| Compound | Symmetry | Theory | Result |
|---|---|---|---|
| LaMgAuRu<sub>2</sub> | Imm2 | ML-r²SCAN | ε<sub>2</sub>^inter(0.5 eV) 41.5 |
| KNaInF<sub>5</sub> | C2/c | ML-r²SCAN + spin-orbit coupling | k-linear spin-splitting coefficient of the valence band 0.0000 eV Å |